Estimated by a model fitted to DFT

compound; space group; system; theory; remark; result
monoclinic HfO2; -; Mn on Hf's site next to Ta on Hf's site; ML-HSE06; shallow levels aren't counted; transition level below conduction band (+1/0) 4.06 eV
wurtzite AlN; -; Ni at an interstitial site with Zr substituting for Al as its nearest neighbour; ML-HSE06; shallow levels aren't counted; +3/+2 thermodynamic level (from VBM) 0.43 eV
zircon, ZrSiO4; -; nearest-neighbour configuration of the Al-on-Si substitution and Cu at a site normally held by Zr; ML-HSE06; -; binding energy of the +1 complex 0.81 eV
β-Ga2O3; C2/m; first-neighbour pair formed by interstitial Cl and Sn occupying one Ga site; ML-predicted HSE06; -; defect-pair binding energy for Sn_Ga(+1) + Cl_i(+1) → Sn_Ga–Cl_i(+2) -0.5 eV